compound & space group & system & functional & result \\
\hline
MgNiFe4O8 & C2/m & calculated at 300 K & ML-r2SCAN+U & lattice thermal conductivity κ$_{pure}$ of isotopically pure material 25.0 W/mK \\
CeSI (cerium sulfide iodide) & Pmmn & T = 300 K & ML-r2SCAN+rVV10 & lattice thermal conductivity κ$_{pure}$ of isotopically pure material 2.16 W/mK \\
CsKBa4O5 & P2/m & at 300 K & ML-r²SCAN & lattice thermal conductivity κ$_{pure}$ of isotopically pure material 1.30 W/mK \\
MgAl$_3$SiP$_5$ & P2$_1$ & - & ML-r²SCAN & r2SCAN-BTE orientationally averaged lattice thermal conductivity at 300 K in the isotopically pure limit 36 W/mK \\
NaGa$_3$Se$_5$ & P$\bar{1}$ & T = 300 K & ML-r2SCAN+rVV10 & lattice thermal conductivity κ$_{pure}$ of isotopically pure material 0.89 W/mK \\
BiRhSe & P213 & temperature: 300 & ML-r2SCAN+rVV10 & r2SCAN-BTE orientationally averaged lattice thermal conductivity at 300 K in the isotopically pure limit 12.5 W/mK \\
TlYS$_2$ & P2$_1$2$_1$2 & T = 300 K & ML-r2SCAN+rVV10 & lattice thermal conductivity κ$_{pure}$ of isotopically pure material 1.11 W/mK \\
BiGaSe$_3$ & Ama2 & T = 300 K & ML-r2SCAN+rVV10 & lattice thermal conductivity κ$_{pure}$ of isotopically pure material 1.41 W/mK \\
NaLi$_5$BeTe$_4$ & C2/c & T = 300 K & ML-r²SCAN & lattice thermal conductivity κ$_{pure}$ of isotopically pure material 1.13 W/mK \\
YCoGeO$_5$ & Pbam & T = 300 K & ML-r²SCAN & lattice thermal conductivity κ$_{pure}$ of isotopically pure material 14.2 W/mK \\
BiSiSbO6 & P-6c2 & at 300 K & ML-r²SCAN & lattice thermal conductivity κ$_{pure}$ of isotopically pure material 7.0 W/mK \\
SnVO$_3$F & C2/c & T = 300 K & ML-r2SCAN+rVV10 & lattice thermal conductivity κ$_{pure}$ of isotopically pure material 7.0 W/mK \\
Se6NiO8 & Fm-3m & at 300 K & ML-r2SCAN+U & lattice thermal conductivity κ$_{pure}$ of isotopically pure material 1.90 W/mK \\
Sr3YN3 & P4/mmm & temperature: 300 & ML-r²SCAN & r2SCAN-BTE orientationally averaged lattice thermal conductivity at 300 K in the isotopically pure limit 3.5 W/mK \\
Na$_6$InBP$_4$ & P$\bar{1}$ & T = 300 K & ML-r²SCAN & lattice thermal conductivity κ$_{pure}$ of isotopically pure material 0.82 W/mK \\
Mg$_3$N$_6$Te$_2$ & Cc & T = 300 K & ML-r²SCAN & lattice thermal conductivity κ$_{pure}$ of isotopically pure material 7.3 W/mK \\
Mg$_6$Bi$_3$As & Ia$\bar{3}$ & - & ML-r2SCAN+rVV10 & r2SCAN-BTE orientationally averaged lattice thermal conductivity at 300 K in the isotopically pure limit 2.00 W/mK \\
Pt$_2$SeS$_3$ & R$\bar{3}$m & T = 300 K & ML-r²SCAN & lattice thermal conductivity κ$_{pure}$ of isotopically pure material 56 W/mK \\
Np$_2$In$_4$Ga$_4$S$_{19}$ & P$\bar{1}$ & temperature: 300 & ML-r²SCAN & r2SCAN-BTE orientationally averaged lattice thermal conductivity at 300 K in the isotopically pure limit 1.48 W/mK \\
Sr$_2$ZrO$_4$ & Pbca & temperature: 300 & ML-r²SCAN & r2SCAN-BTE orientationally averaged lattice thermal conductivity at 300 K in the isotopically pure limit 2.94 W/mK \\
GdZnSbO & P4/nmm & T = 300 K & ML-r²SCAN & lattice thermal conductivity κ$_{pure}$ of isotopically pure material 3.05 W/mK \\
In$_4$Ge$_7$S$_{12}$ & Cmc2$_1$ & temperature: 300 & ML-r2SCAN+D4 & r2SCAN-BTE orientationally averaged lattice thermal conductivity at 300 K in the isotopically pure limit 1.10 W/mK \\
NaMgInSe$_3$ & C222$_1$ & temperature: 300 & ML-r²SCAN & r2SCAN-BTE orientationally averaged lattice thermal conductivity at 300 K in the isotopically pure limit 1.34 W/mK \\
Zn2MoO4(SeO3) & P21 & - & ML-r²SCAN & r2SCAN-BTE orientationally averaged lattice thermal conductivity at 300 K in the isotopically pure limit 1.17 W/mK \\
Ca$_{11}$U$_2$GeP$_{10}$ & C2 & T = 300 K & ML-r²SCAN & lattice thermal conductivity κ$_{pure}$ of isotopically pure material 2.67 W/mK \\
BeGa4S7 & C2 & at 300 K & ML-r²SCAN & lattice thermal conductivity κ$_{pure}$ of isotopically pure material 11.8 W/mK \\
ZnRh$_2$SiS$_6$ & C2/m & temperature: 300 & ML-r2SCAN+rVV10 & r2SCAN-BTE orientationally averaged lattice thermal conductivity at 300 K in the isotopically pure limit 12.2 W/mK \\
K$_4$Ga$_3$Si$_{24}$As$_5$P$_4$ & Pm & temperature: 300 & ML-r²SCAN & r2SCAN-BTE orientationally averaged lattice thermal conductivity at 300 K in the isotopically pure limit 5.8 W/mK \\
Al$_3$Cr$_4$In$_3$BF$_{24}$ & P2$_1$ & T = 300 K & ML-r2SCAN+U & lattice thermal conductivity κ$_{pure}$ of isotopically pure material 0.70 W/mK \\
Sr$_7$FeCo$_{15}$Ni$_7$O$_{45}$ & Cmcm & T = 300 K & ML-r2SCAN+U & lattice thermal conductivity κ$_{pure}$ of isotopically pure material 13.1 W/mK \\
Cu$_4$B$_4$Se$_7$O & I$\bar{4}$2d & - & ML-r²SCAN & r2SCAN-BTE orientationally averaged lattice thermal conductivity at 300 K in the isotopically pure limit 3.7 W/mK \\
LiMnF(GeF$_4$) & Cmc2$_1$ & T = 300 K & ML-r2SCAN+U & lattice thermal conductivity κ$_{pure}$ of isotopically pure material 1.43 W/mK \\